Estimates, from a fitted model

Each compound, then its ML-estimated highest zone-centre phonon frequency [cm⁻¹]
Nd3NiPb (No. 221): 157
LaEu2Cl9: 281
MnTeO3: 718
Rb4Ta11O30 (No. 166): 973
CaBr4O10: 850
CaNd2Ta2O9: 845
Na2MnPO4F: 1173
TaAgSb2: 194
Li2La2Ti3O10: 897
LiI0.85Br0.15: 177
Sr2ZnSO6 (No. 225): 998
Ca0.77Sr0.23CuS2: 367
BaNa3Ga4H17: 1823
K2Y2Zr3O10 (No. 139): 766
Cs3Co2Br9: 238
EuPrSbO: 308